| crystal | space group | theory | distance to the next conduction band of its spin [eV] |
|---|---|---|---|
| Na6Cu9(AsO4)8 | P-1 | ML-r2SCAN | 0.02 |
| Cs2KNpBr6 | Fm-3m | ML-r²SCAN+U+rVV10 | 0.01 |